Surrogate-model predictions (not first-principles results)

Within ML-DFT-HSE06, Ca2Ga3LaO14Si2Ti [C2, monoclinic] (remark: without LO-TO splitting) is found to have a highest phonon wavenumber at q = 0 (without LO–TO splitting) of 1012 cm⁻¹.